# A fitted model's guesses (not first-principles results)

Compound & Space group & Method & Surface energy σ [J/m2] \\
\hline
MgEu$_{2}$H$_{3}$Cl$_{7}$(111) & #111 & ML-r²SCAN & 0.23 \\